## SrMg₂As₂ (space group P3̄m1, No. 164), Mg-site Mn (MnMg), at the allowed chemical potentials that minimize its formation energy
ML-r2SCAN+rVV10 with HSE06 band edges results
remark: further charges may be stable
formation energy with the Fermi level at midgap: 0.13 eV

## GaAl₃Sb₄ (space group P4̄3m, No. 215), Al-site Fe (FeAl)
an ML model of the study of a defect (r2SCAN+rVV10, against HSE06's band edges) results
remark: further charges may be stable
E_form (mid-gap Fermi level, growth conditions favoring the defect): 1.45 eV